Rough figures, taken from calculations and perturbed at random

baddeleyite-type HfO2, nearest-neighbour pair of a single N atom replacing O and the V_O defect by approximate HSE06 (remark: the host may rearrange around N_O–v_O(+7); N_O–v_O(+7) may not be converged; N_O–v_O(+6) may not be converged) → +7/+6 thermodynamic level (from VBM) -0.69 eV
4H-SiC, Al_Si-V_C pair by approximate HSE06 → -1/-2 level relative to the VBM 2.64 eV